Machine-learning estimates, not calculations

compound & functional & ideal work of separation (W_sep) [J m-2] \\
\hline
hafnium triselenide (001) (P21/m)/barium molybdate (001) (I41/a) stack & ML-r2SCAN+rVV10 & 0.26 \\